{"compound": "BaIn8C3", "space_group": "F-43m", "system": "Ba and C on each other's sites, charge: 0", "method": "ML-r²SCAN", "energy to exchange two nearby atoms [eV]": 4.28}
{"compound": "Ag1 Cu1 O4 P1", "space_group": "P-1", "system": "paired Cu-on-P and P-on-Cu antisites, charge: 0", "method": "ML-r²SCAN", "energy to exchange two nearby atoms [eV]": 3.50}
{"compound": "Al1 P1 S1 Zn1", "space_group": "R3m", "system": "paired Al-on-Zn and Zn-on-Al antisites, charge: 0", "method": "ML-r²SCAN", "energy to exchange two nearby atoms [eV]": 0.56}
{"compound": "Ga1 Sb5 Sc4", "space_group": "Imm2", "system": "paired Sc-on-Ga and Ga-on-Sc antisites, charge: 0", "method": "ML-r2SCAN+rVV10", "energy to exchange two nearby atoms [eV]": 1.46}
{"compound": "Ag1 La1 Sn1", "space_group": "P6_3mc", "system": "paired Ag-on-Sn and Sn-on-Ag antisites, charge: 0", "method": "ML-r²SCAN", "energy to exchange two nearby atoms [eV]": 1.50}
{"compound": "Mg1 O5 Sn2", "space_group": "C2/c", "system": "paired Mg-on-Sn and Sn-on-Mg antisites, charge: 0", "method": "ML-r²SCAN", "energy to exchange two nearby atoms [eV]": 0.74}
{"compound": "Al2RuVO6", "space_group": "C2", "system": "V and Al on each other's sites, charge: 0", "method": "ML-r2SCAN+U", "energy to exchange two nearby atoms [eV]": 0.11}
{"compound": "In2 S1 Zr6", "space_group": "Fm-3m", "system": "paired Zr-on-In and In-on-Zr antisites, charge: 0", "method": "ML-r2SCAN+rVV10", "energy to exchange two nearby atoms [eV]": 1.77}
{"compound": "Zn2In2Ga9Pd6", "space_group": "Pm-3m", "system": "Ga and Pd on each other's sites, charge: 0", "method": "ML-r²SCAN", "energy to exchange two nearby atoms [eV]": 0.63}
{"compound": "chromium disilicide", "space_group": "P4/mmm", "system": "paired Cr-on-Si and Si-on-Cr antisites, charge: 0", "method": "ML-r²SCAN", "energy to exchange two nearby atoms [eV]": 4.62}
{"compound": "strontium selenite", "space_group": "P2_1/m", "system": "paired Sr-on-Se and Se-on-Sr antisites, charge: 0", "method": "ML-r²SCAN", "energy to exchange two nearby atoms [eV]": 4.43}
{"compound": "Be1 Hg3 Te4", "space_group": "I-42m", "system": "paired Be-on-Hg and Hg-on-Be antisites, charge: 0", "method": "ML-r2SCAN+rVV10", "energy to exchange two nearby atoms [eV]": 0.18}
{"compound": "Hg1 P2 Sr2", "space_group": "I4/mmm", "system": "paired Sr-on-Hg and Hg-on-Sr antisites, charge: 0", "method": "ML-r²SCAN", "energy to exchange two nearby atoms [eV]": 2.98}
{"compound": "anti-cotunnite magnesium stannide", "system": "paired Mg-on-Sn and Sn-on-Mg antisites, charge: 0", "method": "ML-r²SCAN", "energy to exchange two nearby atoms [eV]": 1.39}
{"compound": "Fe1 Ga1 Si1", "space_group": "Fddd", "system": "paired Ga-on-Si and Si-on-Ga antisites, charge: 0", "method": "ML-r²SCAN", "energy to exchange two nearby atoms [eV]": 0.03}
{"compound": "CaLiGa", "space_group": "Pnma", "system": "Li and Ga on each other's sites, charge: 0", "method": "ML-r²SCAN", "energy to exchange two nearby atoms [eV]": 0.57}